| Formula | Functional | Remark | Result |
|---|---|---|---|
| a-Ga0.9Zn0.1O1.45 on a GaN substrate | ML-r2SCAN with hybrid band edges | a learned potential made the glass; this method failed a lab check | conduction-edge offset (Ga0.9Zn0.1O1.45 relative to GaN) 0.30 eV |
| PbI2 (0001) [4H polytype] with a WS2 (0001) overlayer, coincidence cell 2 | ML-r2SCAN+rVV10 with HSE06 band edges | - | ΔE_v (WS2 relative to PbI2) 1.06 eV |